{"formula": "trigonal B2O3(01-11) on a cubic BaSe(100) substrate", "xc": "ML-r2SCAN+rVV10", "interface dipole [eV]": 1.03}
{"formula": "F-43m InP(110) on P42/mnm SnO2(110)", "xc": "ML-r2SCAN+rVV10", "interface dipole [eV]": -1.15}
{"formula": "tetragonal LiOH(001) on a cubic BaSnO3(100) substrate", "xc": "ML-r2SCAN+rVV10", "interface dipole [eV]": -2.02}
{"formula": "orthorhombic YScO3(100) on a hexagonal AlN(10-10) substrate", "xc": "ML-r2SCAN+rVV10", "interface dipole [eV]": -0.78}
{"formula": "tetragonal BaNb4O6(001) on a cubic SiC2N4(110) substrate", "xc": "ML-r2SCAN+rVV10", "interface dipole [eV]": -1.81}
{"formula": "cubic SrZrO3(110) on a monoclinic CuNbO3(110) substrate", "xc": "ML-r2SCAN+rVV10", "interface dipole [eV]": -1.22}
{"formula": "cubic Al(100) on a rhombohedral RbLaS2(0001) substrate", "xc": "ML-r2SCAN+rVV10", "interface dipole [eV]": 2.09}
{"formula": "cubic Si(111) on an orthorhombic YF3(010) substrate", "xc": "ML-r2SCAN+rVV10", "interface dipole [eV]": 1.10}
{"formula": "rhombohedral MgPSe3(0001) on a rhombohedral Bi2Te3(0001) substrate", "xc": "ML-r2SCAN+rVV10", "interface dipole [eV]": -0.06}
{"formula": "W(110) (Im-3m) on an orthorhombic Cd2GeAs4(001) substrate", "xc": "ML-r2SCAN+rVV10", "interface dipole [eV]": 0.32}
{"formula": "cubic TbZn(111) on a rhombohedral AgInO2(01-12) substrate", "xc": "ML-r2SCAN+rVV10", "interface dipole [eV]": -1.42}
{"formula": "rhombohedral RbLaO2(10-14) on a rhombohedral CdCN2(01-12) substrate", "xc": "ML-r2SCAN+rVV10", "interface dipole [eV]": -1.46}
{"formula": "cubic CuAu3(111) on a cubic ZnS(111)B substrate, lattice match 3", "xc": "ML-r2SCAN+rVV10", "interface dipole [eV]": -0.26}
{"formula": "tetragonal CoF2(100) on a tetragonal AgAlS2(101) substrate", "xc": "ML-r2SCAN+rVV10", "interface dipole [eV]": -0.50}
{"formula": "P-3m1 Nd2O2S(0001) on Ia-3 Lu2O3(110)", "xc": "ML-r2SCAN+rVV10", "interface dipole [eV]": 0.67}
{"formula": "P213 FeSi(110) on I-42d CuGaS2(110)", "xc": "ML-r2SCAN+rVV10", "interface dipole [eV]": 0.43}
{"formula": "orthorhombic HfGe2(010) on a monoclinic Te2O5(001) substrate", "xc": "ML-r2SCAN+rVV10", "interface dipole [eV]": -1.76}
{"formula": "Pnma PrScO3(101) on Fd-3m Ge(100)", "xc": "ML-r2SCAN+rVV10", "interface dipole [eV]": -2.12}
{"formula": "cubic CsAu(110) on a rhombohedral RbSmS2(0001) substrate, lattice match 2", "xc": "ML-r2SCAN+rVV10", "interface dipole [eV]": 1.74}
{"formula": "hexagonal Mg(0001) on an orthorhombic Bi2MoO6(100) substrate", "xc": "ML-r2SCAN+rVV10", "interface dipole [eV]": -1.02}
{"formula": "tetragonal PbF4(001) on an orthorhombic InPO4(011) substrate", "xc": "ML-r2SCAN+rVV10", "interface dipole [eV]": 0.87}
{"formula": "R-3m LaCuO2(01-12) on Pnma LaAsTe(001)", "xc": "ML-r2SCAN+rVV10", "interface dipole [eV]": -1.11}
{"formula": "P-1 Fe3Al2Si3(001) on P63/mmc MoSe2(0001)", "xc": "ML-r2SCAN+rVV10", "interface dipole [eV]": -0.13}
{"formula": "rhombohedral NaInSe2(10-14) on a tetragonal Ca4P2O(001) substrate", "xc": "ML-r2SCAN+rVV10", "interface dipole [eV]": 0.80}
{"formula": "rhombohedral Bi2Te2S(0001) on an orthorhombic GeSe(001) substrate", "xc": "ML-r2SCAN+rVV10", "interface dipole [eV]": -0.10}
{"formula": "cubic Li(100) on a cubic GeTe(110) substrate", "xc": "ML-r2SCAN+rVV10", "interface dipole [eV]": -1.39}
{"formula": "cubic K2O(111) on a tetragonal CuInS2(110) substrate", "xc": "ML-r2SCAN+rVV10", "interface dipole [eV]": -2.76}
{"formula": "cubic PdAs2(100) on a tetragonal Si3Ge(112) [diamond structure (110)] substrate", "xc": "ML-r2SCAN+rVV10", "interface dipole [eV]": 0.18}
{"formula": "P-6m2 NbN(10-10) on P21/c La2SiO5(10-1)", "xc": "ML-r2SCAN+rVV10", "interface dipole [eV]": 1.26}
{"formula": "R-3m NaTmS2(10-14) on Pm-3m SrTiO3(100), fit 2", "xc": "ML-r2SCAN+rVV10", "interface dipole [eV]": 0.37}
{"formula": "tetragonal AlGaAs2(100) [zincblende (110)] on an orthorhombic ScAlN2(100) [wurtzite (11-20)] substrate", "xc": "ML-r2SCAN+rVV10", "interface dipole [eV]": 1.57}
{"formula": "Fm-3m Co(110) on Fm-3m RbBr(110)", "xc": "ML-r2SCAN+rVV10", "interface dipole [eV]": 2.00}